- ZnCd2Te2Se (space group Cmc21, no. 36), Er_Cd, at the chemical potential limit most favorable to the defect: ML-r²SCAN+rVV10 with HSE06 band edges (remark: further charges may be stable) defect formation energy at mid-gap 1.0 eV
- ZnCN2 (space group I-42d, no. 122), H_i: an ML model of the study of a defect (r²SCAN, against HSE06's band edges) (remark: further charges may be stable) ΔEf of the defect at midgap under optimal growth conditions for its formation 1.8 eV
- BaHgSe2 (space group Pna21, no. 33), Hg_Ba, at the chemical potential limit most favorable to the defect: ML-r²SCAN+rVV10 with HSE06 band edges (remark: further charges may be stable) defect formation energy at mid-gap 0.7 eV
- Ga3AlP4 (space group I-42m, no. 121), Co_i: an ML model of the study of a defect (r²SCAN, against HSE06's band edges) (remark: further charges may be stable) ΔEf of the defect at midgap under optimal growth conditions for its formation 2.5 eV
- MgZnP4 (space group P41), Se on P's site: an ML model of the study of a defect (r²SCAN, against HSE06's band edges) (remark: further charges may be stable) ΔEf of the defect at midgap under optimal growth conditions for its formation 1.5 eV
- WTe2 (space group P63/mmc, no. 194), N_Te, at the chemical potential limit most favorable to the defect: ML-r²SCAN+rVV10 with HSE06 band edges (remark: further charges may be stable) defect formation energy at mid-gap 1.4 eV
- perovskite LaLuO3, F_O, at the chemical potential limit most favorable to the defect: ML-r²SCAN with HSE06 band edges (remark: further charges may be stable) defect formation energy at mid-gap -0.6 eV
- Mg2CdTeSe2 (space group Cmc21, no. 36), Y_Cd, at the chemical potential limit most favorable to the defect: ML-r²SCAN with HSE06 band edges (remark: further charges may be stable) defect formation energy at mid-gap 0.7 eV
- InGa2N3 (space group P-421c, no. 114), Si_Ga: an ML model of the study of a defect (r²SCAN, against HSE06's band edges) (remark: further charges may be stable) ΔEf of the defect at midgap under optimal growth conditions for its formation -0.8 eV
- AgLiIn2S4 (space group I-42m, no. 121), Ge_S, at the chemical potential limit most favorable to the defect: ML-r²SCAN with HSE06 band edges (remark: further charges may be stable) defect formation energy at mid-gap 2.5 eV
- Ga2AlN3 (space group Imm2, no. 44), Ti_Ga, at the chemical potential limit most favorable to the defect: ML-r²SCAN with HSE06 band edges (remark: further charges may be stable) defect formation energy at mid-gap 0.7 eV
- Ag2BeSnS4 (space group I-4, no. 82), In_Be, at the chemical potential limit most favorable to the defect: ML-r²SCAN with HSE06 band edges (remark: further charges may be stable) defect formation energy at mid-gap 0.3 eV